Estimates, from a fitted model

For each compound: ML-estimated thermal conductivity λ [W/mK]; ML-estimated atomic volume [Å³]; ML-estimated heat of formation [eV/atom]; ML-estimated elastic modulus [GPa]
LaSiTe = 7.7 27.5 -1.20 86
CaGePt2 = 15.7 18.50 -0.82 107
Cs3Nb2Ag2As13 = 1.01 27.8 -0.36 43.8
Ca3GaSb3 = 1.48 29.4 -0.92 59
HfMnSb2 = 11.2 22.9 -0.47 98
GdTmS3 = 1.26 22.4 -2.32 91
RbZr3BiS8 = 0.93 25.4 -1.49 52
Nd3Gd5O12 = 2.25 15.27 -3.76 158
Tl9AsO6 = 0.78 22.2 -0.77 28.0
Rb2SeO3 = 1.01 21.0 -1.66 28.4
Ga2BaO4 = 3.67 15.55 -2.59 97
cubic Ni0.9Ir0.1 (No. 225) = 69 11.33 -0.01 242
Pb0.77Ge0.23Se = 0.80 27.8 -0.44 56
Sr3BaIrO6 = 1.88 15.31 -2.56 126
Sr(HS)2 = 3.91 20.2 -1.10 26.7
CsNd0.2Ga0.8O2 = 1.36 19.08 -2.26 71
YSbRh = 10.1 20.8 -1.05 133
Sm2Hf2O7 = 1.96 13.51 -3.84 235
CaZn11As8 = 1.80 20.1 -0.38 75
Bi0.94Sb0.06 = 8.4 34.7 0.01 37.4
orthorhombic Gd2NiSb (No. 62) = 3.38 24.1 -0.85 84
IrAs = 11.2 15.71 -0.33 197
Er2Pr2Lu2Ge6O21 = 2.54 13.57 -2.89 142
Zn0.64Cd0.36Se = 3.24 24.5 -0.80 62